crystal	symmetry	functional	Drude plasma frequency [eV]
Mg2 O1 Sc1 Zn1	P4/mmm	ML-r2SCAN	4.2
Hf8 Pd3 Rh9 Ta4	P1	ML-r2SCAN	2.7